## monoclinic BiScSiO5 in #15
ML-r2SCAN shifted to the HSE06 gap + spin-orbit coupling results
direct absorption onset at α = 10 μm⁻¹: 4.25 eV

## rhombohedral Tl2MgHfO6 in #146
ML-r2SCAN+U shifted to the HSE06 gap results
direct absorption onset at α = 10 μm⁻¹: 3.40 eV

## cubic BaSrMgTeO6 in #216
ML-r2SCAN shifted to the HSE06 gap results
direct absorption onset at α = 10 μm⁻¹: 5.82 eV

## YZnInTe3 in Cmcm
ML-r2SCAN+rVV10 shifted to the HSE06 gap results
direct absorption onset at α = 10 μm⁻¹: 2.42 eV

## rhombohedral CaMgAsBr in #166
ML-r2SCAN+rVV10 shifted to the HSE06 gap results
direct absorption onset at α = 10 μm⁻¹: 3.68 eV

## K2SnTeO6 in R3
ML-r2SCAN shifted to the HSE06 gap results
direct absorption onset at α = 10 μm⁻¹: 5.34 eV

## rhombohedral Na4CaBr6 in #167
ML-r2SCAN+rVV10 shifted to the HSE06 gap results
direct absorption onset at α = 10 μm⁻¹: 6.33 eV

## Cs2PtSe2 in Immm
ML-r2SCAN+rVV10 shifted to the HSE06 gap results
direct absorption onset at α = 10 μm⁻¹: 3.15 eV

## rhombohedral YSeCl in #160
ML-r2SCAN+rVV10 shifted to the HSE06 gap results
direct absorption onset at α = 10 μm⁻¹: 4.06 eV

## monoclinic NiSiSe3 in #12
ML-r2SCAN+rVV10 shifted to the HSE06 gap results
direct absorption onset at α = 10 μm⁻¹: 2.73 eV

## monoclinic Ba2Mn3F10 in #12
ML-r2SCAN+U shifted to the HSE06 gap results
direct absorption onset at α = 10 μm⁻¹: 8.00 eV

## triclinic Ba2Cr4GeSe10 in #2
ML-r2SCAN+rVV10 shifted to the HSE06 gap results
direct absorption onset at α = 10 μm⁻¹: 1.99 eV

## orthorhombic Tl3BrCl2 in #71
ML-r2SCAN+rVV10 shifted to the HSE06 gap results
direct absorption onset at α = 10 μm⁻¹: 3.80 eV

## orthorhombic LiGd4AgH2O6 in #71
ML-r2SCAN shifted to the HSE06 gap results
direct absorption onset at α = 10 μm⁻¹: 4.38 eV

## trigonal CaRuV2O8 in #147
ML-r2SCAN shifted to the HSE06 gap results
direct absorption onset at α = 10 μm⁻¹: 2.23 eV

## tetragonal NH4KCl2 in #141
ML-r2SCAN shifted to the HSE06 gap + spin-orbit coupling results
direct absorption onset at α = 10 μm⁻¹: 7.10 eV